Surrogate-model predictions for real and hypothetical materials:

compound  space group  case  method  remark  result
Ca6TiVCoO11  R-3  (0001) surface, from the bulk band edges  ML-r2SCAN+U  -  ionization potential (IP) 3.75 eV
4H-SiC(0001) with a ScNi$_{2}$Ga overlayer  -  -  ML-r2SCAN with HSE06 band edges  this method failed a lab check  Schottky barrier to the conduction band 1.11 eV